# Estimates from a network trained on simulations (not first-principles results)

ML-r²SCAN+rVV10 run on silver copper aluminum selenide AgCuAl2Se4 in #73 (remark: without LO-TO splitting) finished: top zone-centre optical mode = 395 cm^-1
ML-r2SCAN run on BaYScZrO6 in #4 (remark: without LO-TO splitting) finished: top zone-centre optical mode = 745 cm^-1